Rb2CoCl4 (Pnma) by ML-r2SCAN+U -> electron effective mass m* 26 m0
R-3m BaSiF6(11-20) on Pnma Sr3SiO(010), fit 2 by ML-r2SCAN+rVV10 with HSE06 band edges -> valence band discontinuity ΔEv (positive if higher in BaSiF₆) -7.2 eV
C₁₆H₁₂AgFN₂O₄S (P1̄) by ML-r2SCAN+rVV10 -> mh* 9 m0
interface between Mo₃Re and ZrO₂ by ML-DFT-r2SCAN (remark: a learned potential made the glass; this method failed a lab check) -> gate electrode EWF 4.0 eV
Mg₂Ir₅ZnSi₂ (P4/mbm) by ML-DFT-r2SCAN -> plasma frequency ωp 4.0 eV
Li₄Ca₄MnFe₃F₂₄ (P312) by ML-DFT-HSE06 -> predicted energy gap 3.5 eV
KSbO₃/Ba₀.₅Pb₀.₅Hf₀.₇₅Sn₀.₂₅O₃ interface (substrate: La₀.₅Bi₀.₅InO₃(001)) by an ML model of a dielectric-dependent hybrid + spin-orbit coupling (remark: this method failed a lab check) -> conduction band discontinuity ΔEc (positive if higher in Ba₀.₅Pb₀.₅Hf₀.₇₅Sn₀.₂₅O₃) 3.8 eV
Ca₃Ga₃NbSi₂O₁₄ (P321) by ML-DFT-HSE06 -> εs 24
Ir in the Pd matrix (T = 750 K) by ML-DFT-r2SCAN -> free energy change per solute atom on segregation from the bulk to grain boundaries -0.1 eV
MgSc₂O₄ (Fd3̄m) by ML-GW (G0W0 from r2SCAN) -> predicted energy gap 6.7 eV
Sr₂B₆O₁₁ (P1̄) by ML-DFT-r2SCAN -> mh* 7 m0
Zr₆MgSc₂HfS₁₄ (P2/m) by ML-r2SCAN+rVV10 -> predicted energy gap 0.0 eV
(1 1 0)-oriented Sr₂SnRuO₆ surface (Fm3̄m) by ML-DFT-PBEsol -> workfunction 4.8 eV
InAs/In0.1875Al0.8125As0.75Sb0.25 on GaAs(110) by ML-HSE06 + spin-orbit coupling (remark: this method failed a lab check) -> conduction band discontinuity ΔEc (positive if higher in In₀.₁₈₇₅Al₀.₈₁₂₅As₀.₇₅Sb₀.₂₅) 0.6 eV
AcSbS3 (C2/c) by ML-r2SCAN+rVV10 (remark: without LO-TO splitting) -> top zone-centre optical mode 359 cm^-1
Hf₄NiS₄ (C2/m) by ML-DFT-HSE06 -> predicted energy gap 0.0 eV
C16H26Si2Cr2O8 (Cm) by ML-r2SCAN+rVV10 -> modulus of rigidity 6 GPa
SmNiGe₃ (Cmmm) by ML-DFT-r2SCAN -> plasma frequency ωp 3.9 eV
Ga₅Si₃N (P6₃/mcm) by ML-DFT-r2SCAN -> incompressibility 89 GPa
SrHfO₃/Ba₀.₅Pb₀.₅SnO₃ interface (substrate: KTaO₃(001)) by an ML model of a dielectric-dependent hybrid + spin-orbit coupling (remark: this method failed a lab check) -> valence band discontinuity ΔEv (positive if higher in SrHfO₃) -0.5 eV
CsRb₂GaO₃ (C2/m) by ML-DFT-r2SCAN -> direction-averaged coefficient of linear thermal expansion (CLTE) at 300 K 22 ppm/K
(1 0 1̄)-oriented PdPt₂Zn₁₂Mg₂₁ surface (P1̄) by ML-RPBE -> surface energy σ 0.7 J/m2
a-Ga₀.₁₂Sb₀.₂₁Se₀.₆₇ by an ML model of a learned potential -> mass per unit volume 5.0 g/cm3
A15 Mo, dilute limit of S doping by ML-DFT-r2SCAN -> enthalpy of solution from the pure element 0.6 eV